Machine-learning estimates, not calculations

According to ML-predicted HSE06, scandium replacing a zinc atom paired with interstitial potassium in ZnTe [F-43m] has a binding energy of the +2 complex of -0.16 eV. According to surrogate HSE06, the nearest-neighbour pair of Li on the Si sublattice and substitutional B on the Si site in β-Si3N4 has a charge-conserving binding energy for B_Si(-1) + Li_Si(-3) → B_Si–Li_Si(-4) of -1.6 eV. At the ML-predicted HSE06 level, a single Te atom replacing O with the F_i defect as its nearest neighbour in monoclinic HfO2 shows an energy lowering upon pairing, Te_O(+2) + F_i(-1) → Te_O–F_i(+1) of 1.93 eV. At the estimated HSE06 level, substitutional P on the Si sublattice paired with a Co interstitial in diamond cubic Si [Fd-3m] shows a pair binding energy at total charge +1 of -0.05 eV.